Machine-learning estimates (not simulated directly)

ML-r²SCAN run on Ta₁₃Ga₂Ge₅ (space group P4/nbm) finished: L* value = 77.4
ML-r²SCAN run on ErCo₂Ge₂ (space group P4/mnc) finished: L* value = 71.4
ML-r²SCAN run on Sr₂Zr₈NiAgN₁₂ (space group Pc) finished: L* value = 61.0
ML-r²SCAN run on Sr₂PdGe₃Sn₄ (space group P-4m2) finished: L* value = 80.3
ML-r²SCAN run on Pd₉ZnCr₂ (space group P4/mmm) finished: L* value = 82.7
ML-r²SCAN run on Ti3BiTe (space group P21/m) finished: L* value = 73.3
ML-r²SCAN run on Nb₆NiTe₂ (space group P-62m) finished: L* value = 79.1
ML-r²SCAN run on Sc₂Sr₂Al (space group Cmc2₁) finished: L* value = 76.9
ML-r²SCAN+rVV10 run on Ba3Si2N2 (space group F-43m) finished: L* value = 59.6
ML-r²SCAN run on HfPd2Zn3 (space group P4mm) finished: L* value = 78.7
ML-r²SCAN run on Ti₅NbMn₆ (space group Immm) finished: L* value = 75.4
ML-r²SCAN run on VMoPt₄ (space group Pmmm) finished: L* value = 83.8